A fitted model's guesses for known or invented materials

ML-r2SCAN meta-GGA gives YAuF6 (I4/m) (remark: without LO-TO splitting) a maximum zone-center phonon frequency (no LO-TO splitting) of 588 cm-1. ML-PBE0 predicts that zircon-type TaBO$_4$ (remark: without LO-TO splitting) has a maximum zone-center phonon frequency (no LO-TO splitting) of 1029 cm-1.